Compound	Symmetry	Method	Remark	Predicted E_gap [eV]
Cs2ErNi2Sb3O10	P-1	ML-r2SCAN+U+rVV10	4f levels left out	2.50